Surrogate-model predictions for possibly hypothetical materials (not simulated directly).

Sr₂CaAl₂P₄ (C2/m) was studied in ML-r2SCAN and r2SCAN+rVV10, where its ε(0) equals 15.

Within ML-r2SCAN, with HSE06's ε∞, Gd₄Te₄SiSe₂₀ (I4₁/a) is found to have an ε(0) of 19.

Mg₂ScGaS₅ (Imma) was studied in ML-DFT (r2SCAN), where its ε(0) equals 12.

Within ML-r2SCAN0, Zr2GeO6 (P42/nmc) is found to have an ε(0) of 20.

Within ML-r2SCAN+U and HSE06, Ca₂FeGe₂O₇ (P4̄2₁m) is found to have an ε(0) of 12.

Within ML-r2SCAN, with HSE06's ε∞, Ni₃IrO₆ (R3̄) is found to have an ε(0) of 18.

CsSb₃ (I4̄m2) was studied in ML-DFT (r2SCAN), where its ε(0) equals 14.

Within ML-DFT (r2SCAN), Ba₂Lu₂O₅ (Pnma) is found to have an ε(0) of 17.

Within ML-r2SCAN and r2SCAN+rVV10, SrCu2GeS4 (P3121) is found to have an ε(0) of 11.

Within ML-hybrid DFT (HSE06), C7H8N4 (P21212) is found to have an ε(0) of 3.6.

CuNiFe₄O₈ (C2/m) was studied in ML-r2SCAN+U and HSE06, where its ε(0) equals 13.

CsZnPO₄ (P2₁/c) was studied in ML-hybrid DFT (HSE06), where its ε(0) equals 7.

BaCo₂(As₂O₇)₂ (P1̄) was studied in ML-r2SCAN+U and HSE06, where its ε(0) equals 10.

TmMgB₅O₁₀ (Ibam) was studied in ML-r2SCAN and HSE06, where its ε(0) equals 7.

Ca₃Fe₄V₆O₂₄ (P1̄) was studied in ML-r2SCAN+U and HSE06, where its ε(0) equals 15.

Within ML-r2SCAN and r2SCAN+rVV10, Cs8ZnNiSb4 (P21/c) is found to have an ε(0) of 11.

Sr₂Ca₂Al₆WO₁₆ (I4̄) was studied in ML-DFT (r2SCAN), where its ε(0) equals 9.

Within ML-r2SCAN+U and HSE06, PdF₄ (I4₁/a) is found to have an ε(0) of 5.0.

monoclinic Gd₂Mo₃O₁₂ was studied in ML-DFT (r2SCAN), where its ε(0) equals 13.

CdZnS₂ (Cm) was studied in ML-DFT (r2SCAN), where its ε(0) equals 9.

Ta₄InBi₃S₈O₈ (P312) was studied in ML-r2SCAN and HSE06, where its ε(0) equals 44.

Y₂Li₃BiS₆ (C2/m) was studied in ML-DFT (r2SCAN), where its ε(0) equals 35.

Within ML-r2SCAN and r2SCAN+rVV10, Sr2MgAs2 (Cmc21) is found to have an ε(0) of 14.

Zn₂MnWO₆ (P2₁/c) was studied in ML-r2SCAN+U and HSE06, where its ε(0) equals 35.